Surrogate-model predictions

| Crystal | Symmetry | Case | Method | Remark | Result |
|---|---|---|---|---|---|
| monoclinic HfO2 | - | iodine at an oxygen site next to sodium substituting for hafnium | surrogate HSE06 | shallow levels aren't counted | energy of the +6/+4 transition above the valence band top 0.56 eV |
| 3C-SiC | F-43m | nearest-neighbour configuration of a single H interstitial and the Ni interstitial | surrogate HSE06 | shallow levels aren't counted | +2/+1 thermodynamic level (from VBM) 0.01 eV |
| wurtzite GaN | - | Sc substituting for Ga beside P substituting for Ga | ML-predicted HSE06 | shallow levels aren't counted | transition level above valence band (+2/0) 2.9 eV |
| alpha-Al2O3 | R-3c | substitutional P on the Al site adjacent to substitutional Mg on the Al site | ML-predicted HSE06 | shallow levels aren't counted | ε(+2/+1) above the valence band maximum 0.02 eV |